Estimates, from a fitted model

ML-estimated band gap [eV]
indium mercury antimonide (In$_2$HgSb$_4$), 0.28
Cs4Pd(BaI4)3, 2.3
Zn$_2$Y$_4$Ca$_2$H$_2$O$_{11}$, 4.8
Ga$_2$MgSiS$_6$, 3.7
Cl$_{0.5}$S$_{1.5}$, 2.7
Gd0.01Yb0.99Al3B4O12, 3.5
Na$_{0.6}$K$_{2.4}$AgSn$_3$Se$_8$, 1.8
In$_{0.04}$Cs$_{1.96}$P$_2$PdSe$_6$, 1.6
cadmium copper bismuth selenide (Cd$_2$CuBiSe$_4$) [No. 216], 0.9
In0.22Ga0.78N, 2.6
Ge$_4$P$_4$Ni, 0.9
LaCsSiS$_4$, 4.0
Cu$_{0.5}$GePb$_{1.7}$Tl$_{0.05}$S$_4$, 1.6
CeSAsSe$_2$, 1.2
Si$_{0.6}$Ti$_{0.4}$O$_2$, 3.9
thallium gallium sulfide (TlGa$_2$S$_3$), 2.7
potassium mercury selenide (K$_2$Hg$_3$Se$_4$), 1.9
F$_2$, 6.1
ZnLiSbS$_4$, 2.4
ZrHg3Se1.6S0.4Br6, 2.4
Ba$_3$Zr$_2$Te$_{0.2}$S$_{6.8}$, 1.3
CsPbBr0.67Cl2.33, 2.8
K$_{0.04}$Cs$_{1.96}$AgBr$_2$I, 3.5
Rb3Ag9As0.7P3.3S16, 2.5